Machine-learning estimates (not simulated directly):

non-crystalline Zr<sub>0.57</sub>Hf<sub>0.43</sub>O<sub>1.581</sub>N<sub>0.279</sub>
functional: ML-r2SCAN+rVV10
remark: a learned potential made the glass
Young's modulus: 149 GPa

GaP0.5625Sb0.4375/In0.5Al0.5As on Ge(001)
functional: ML-HSE06 + SOC
remark: this method failed a lab check
E<sub>c</sub>(second layer) - E<sub>c</sub>(first layer): -0.26 eV

non-crystalline C<sub>46</sub>Si<sub>31</sub>N<sub>14</sub>H<sub>9</sub> (ρ = 2.856 g/cm³)
functional: ML-r2SCAN+rVV10
remark: a learned potential made the glass
Young's modulus: 278 GPa

ThNiCu (Pmma), V<sub>Ni</sub> (q = 0) center, Ni-rich conditions
functional: ML-DFT (r2SCAN)
formation energy E<sub>f</sub>: 1.13 eV